Estimated by a model fitted to DFT

Task: estimate the ML-HSE06 hybrid DFT result for Ag migration by the interstitial mechanism in C [Fd-3m] (diamond-cubic, charge +1).
Answer: migration barrier 0.78 eV

Q: What does ML-predicted HSE06 hybrid DFT give for diffusion of interstitial Hf in lithium tantalate [No. 161] (rhombohedral, q=+2)?
A: The migration barrier is 2.09 eV.

Task: estimate the ML-predicted r2SCAN meta-GGA result for diffusion of the Br_O-V_O complex in indium oxide [No. 206] (bixbyite, q=+3).
Answer: migration barrier 2.16 eV

Q: What does ML-r2SCAN meta-GGA give for Ru migration by the vacancy mechanism in SiC [P63mc] (4H, on C's site, paired with a vacancy of C, charge +2)?
A: The migration barrier is 4.58 eV.

Task: estimate the ML-estimated r2SCAN meta-GGA result for diffusion of interstitial vanadium in IGZO [No. 10] (ordered crystalline, q=+3).
Answer: migration barrier 1.2 eV

Q: What does ML-estimated r2SCAN meta-GGA give for Ge migration by the interstitial mechanism in AlN [P63mc] (wurtzite, charge +2)?
A: The migration barrier is 1.24 eV.

Q: What does ML-estimated r2SCAN meta-GGA give for Si migration by the vacancy mechanism in GaSb [F-43m] (zinc-blende, on Ga's site, paired with a vacancy of Ga, charge +1)?
A: The migration barrier is 1.88 eV.

Task: estimate the ML-predicted r2SCAN meta-GGA result for B migration by the vacancy mechanism in ZnTe [F-43m] (zinc-blende, on Zn's site, paired with a vacancy of Zn, charge -1).
Answer: migration barrier 1.87 eV

Task: estimate the ML-HSE06 hybrid DFT result for Hf migration by the interstitial mechanism in ZnSe [F-43m] (zinc-blende, charge +2).
Answer: migration barrier 1.45 eV

Task: estimate the surrogate r2SCAN meta-GGA result for Sr migration by the vacancy mechanism in TaC [Fm-3m] (rock-salt, on Ta's site, paired with a vacancy of Ta).
Answer: migration barrier 4.68 eV

Task: estimate the ML-HSE06 hybrid DFT result for diffusion of interstitial Hf in disilicon dinitride oxide [No. 36] (orthorhombic, q=+4).
Answer: migration barrier 1.6 eV

Q: What does surrogate r2SCAN meta-GGA give for diffusion of interstitial Cr in calcium fluoride [No. 225] (fluorite-type, q=+1)?
A: The migration barrier is 1.7 eV.

Task: estimate the ML-predicted r2SCAN meta-GGA result for vanadium migration by the interstitial mechanism in La2O3 [P-3m1] (hexagonal, charge 0).
Answer: migration barrier 1.29 eV

Q: What does ML-r2SCAN meta-GGA give for diffusion of the F_Ni-V_Ni complex in nickel monosilicide [No. 62] (orthorhombic)?
A: The migration barrier is 1.94 eV.

Task: estimate the estimated r2SCAN meta-GGA result for diffusion of interstitial Se in titanium dioxide [No. 136] (rutile, q=+6).
Answer: migration barrier 1.18 eV

Q: What does ML-r2SCAN meta-GGA give for diffusion of interstitial Ca in zirconia [No. 137] (tetragonal, q=+2)?
A: The migration barrier is 2.08 eV.

Task: estimate the ML-predicted HSE06 hybrid DFT result for diffusion of interstitial Au in germanium (q=-1).
Answer: migration barrier 0.57 eV

Q: What does ML-predicted r2SCAN meta-GGA give for diffusion of interstitial W in alumina [No. 12] (θ-phase, q=0)?
A: The migration barrier is 0.94 eV.

Q: What does ML-r2SCAN meta-GGA give for diffusion of interstitial Br in cadmium telluride (q=-1)?
A: The migration barrier is 0.85 eV.

Q: What does estimated r2SCAN meta-GGA give for Ni migration by the vacancy mechanism in HfO2 [Pca21] (polar orthorhombic, on Hf's site, paired with a vacancy of Hf, charge +2)?
A: The migration barrier is 2.82 eV.

Task: estimate the ML-estimated HSE06 hybrid DFT result for diffusion of interstitial W in gallium phosphide (q=0).
Answer: migration barrier 1.32 eV

Task: estimate the surrogate r2SCAN meta-GGA result for diffusion of interstitial Mn in indium phosphide (q=0).
Answer: migration barrier 0.64 eV

Task: estimate the ML-predicted HSE06 hybrid DFT result for Zr migration by the interstitial mechanism in ZnS [F-43m] (zinc-blende, charge 0).
Answer: migration barrier 1.2 eV

Task: estimate the ML-estimated HSE06 hybrid DFT result for Au migration by the interstitial mechanism in BN [F-43m] (zinc-blende, charge +1).
Answer: migration barrier 1.23 eV